Machine-learning estimates, not calculations

Al (100) on a Re (10-10) substrate by ML-predicted r2SCAN+rVV10 → ideal work of separation (W_sep) 4.29 J m-2
LaTe (100) on a TaN (10-10) (P-6m2) substrate by ML-predicted r2SCAN+rVV10 → ideal work of separation (W_sep) 1.9 J m-2